Estimated by a model fitted to DFT

| formula | method | remark | result |
|---|---|---|---|
| TlAgTe(100) [Pnma] with a Ru(0001) [P6₃/mmc] overlayer | surrogate r2SCAN+rVV10 | this method failed a lab check: work of separation | work per unit area to separate the interface into two free surfaces 1.8 J m⁻² |
| C2/m Nb2Se(001) on Pm-3m SmRh(100) | surrogate r2SCAN+rVV10 | - | work per unit area to separate the interface into two free surfaces 2.5 J m⁻² |
| SrWO₄(101) [I4₁/a] with a ZrNi₃(101̄0) [P6₃/mmc] overlayer | surrogate r2SCAN+rVV10 | this method failed a lab check: work of separation | work per unit area to separate the interface into two free surfaces 1 J m⁻² |
| SiO₂(001) [P4₁2₁2] with a NaRhO₂(101̄4) [R3̄m] overlayer | surrogate r2SCAN+rVV10 | - | work per unit area to separate the interface into two free surfaces 1.6 J m⁻² |
| NbN(101̄1) [P6̄m2] with a Ga(100) [Cmce] overlayer | surrogate r2SCAN+rVV10 | - | work per unit area to separate the interface into two free surfaces 2.9 J m⁻² |
| P63/mmc NbSe2(0001) on P63/mmc Na3Sb(0001) | surrogate r2SCAN+rVV10 | this method failed a lab check: work of separation | work per unit area to separate the interface into two free surfaces 0.8 J m⁻² |
| CdSe(0001)A [P6₃mc] with a MgB₂(101̄1) [P6/mmm] overlayer | surrogate r2SCAN+rVV10 | this method failed a lab check: work of separation | work per unit area to separate the interface into two free surfaces 1 J m⁻² |
| Pm-3m BaMoO3(100) on Immm V3B4(110) | surrogate r2SCAN+rVV10 | - | work per unit area to separate the interface into two free surfaces 3.1 J m⁻² |
| film of Tl(0001) on C54-structured TiSi₂(001) | surrogate r2SCAN+rVV10 | this method has passed no lab check, and failed one on pairs that react | reversible work per unit area to separate the interface into two free surfaces 1.3 J m⁻² |
| Al(100) [Fm3̄m] with a TaIr₃(111) [Pm3̄m] overlayer | surrogate r2SCAN+rVV10 | - | work per unit area to separate the interface into two free surfaces 4.6 J m⁻² |
| TiC(100) [Fm3̄m] with a PtGe₂(110) [Pnnm] overlayer | surrogate r2SCAN+rVV10 | - | work per unit area to separate the interface into two free surfaces 1.4 J m⁻² |
| P42/mnm CrO2(100) on P4/mmm TaRu(101) | surrogate r2SCAN+rVV10 | - | work per unit area to separate the interface into two free surfaces 3.7 J m⁻² |